Surrogate-model predictions

- P42/mnm MnF2(110) on Cmc21 Ag2GeS3(110): ML-predicted r2SCAN+rVV10 work of separation 0.5 J/m^2
- Fm-3m Pt(100)/Pbcn Mo2C(101) interface: ML-predicted r2SCAN+rVV10 work of separation 4.8 J/m^2
- Cmcm CrB(010) on Cmc21 Sr2Nb2O7(010): ML-predicted r2SCAN+rVV10 (remark: this method failed a lab check: work of separation) work of separation 1.7 J/m^2
- I4/mcm Mo2B(101)/P42/mnm MoO2(101) interface: ML-predicted r2SCAN+rVV10 work of separation 3.5 J/m^2
- Fm-3m TaN(100) on I4/mmm In(110): ML-predicted r2SCAN+rVV10 work of separation 1.2 J/m^2
- Pmc21 AlInN2(100) [wurtzite (11-20)]/R-3 MnTiO3(01-12) interface: ML-predicted r2SCAN+rVV10 work of separation 3.1 J/m^2
- I-4 Ni3P(110)/I4/mmm MoSi2(101) interface: ML-predicted r2SCAN+rVV10 work of separation 3.3 J/m^2
- P6/mmm LaZn5(10-10) on Cmcm SnSe(010): ML-predicted r2SCAN+rVV10 (remark: this method failed a lab check: work of separation) work of separation 1.3 J/m^2